Surrogate-model predictions for possibly hypothetical materials (not simulated directly):

At the ML-r2SCAN+rVV10 level, Ca2GaPb2F13 (P2_1, #4) shows a hole mass of 10.1 m_e.
At the ML-r2SCAN+rVV10 level, a-AgGeSiS (atomic ratio Ag:Ge:Si:S = 11:19:5:65) (remark: a learned potential made the glass) shows a density of 3.25 g/cm³.
At the ML-r2SCAN+rVV10 level, a-Nb–Ta–Hf–O (18.4 at.% Nb, 6.4 at.% Ta, 4.4 at.% Hf and 70.8 at.% O) (remark: a learned potential made the glass) shows a formation energy of -3.00 eV/atom.
According to ML-r²SCAN, the (101) surface of Ti2TaMn3 (P4/mmm) has a surface energy of 2.54 J/m².
According to ML-r2SCAN+rVV10, a-GeTeSe (atomic ratio Ge:Te:Se = 40:19:41) (remark: a learned potential made the glass) has a formation energy of -0.09 eV/atom.
At the ML-r2SCAN+rVV10 level, TlZr4Te5 (P3m1, #156) shows a shear modulus of 36.8 GPa.
At the ML-r2SCAN+rVV10 level, the interface between Mg(0001) and KTaO3(110) (remark: this method failed a lab check) shows a work of separation of 0.95 J/m².
According to ML-r2SCAN+rVV10, BL Bi2PO5(OH) (remark: this method failed a lab check) has a work of separation of 0.436 J/m².
At the ML-r2SCAN+rVV10 level, Fm-3m Pd(111) covered by Pnma SnS(100) (remark: this method failed a lab check) shows a work of separation of 1.83 J/m².
At the ML-r2SCAN+rVV10 level, Rb7SrS9 (P3c1, #158) shows a mean electron effective mass of 1.11 electron masses.
According to ML-r2SCAN+rVV10, Ba3As2P (P-62m, #189) (remark: without LO-TO splitting) has a highest zone-center phonon frequency of 379 cm⁻¹.
According to ML-r²SCAN, Fe in Al at 700 K has a free energy of segregation to grain boundaries of -0.35 eV.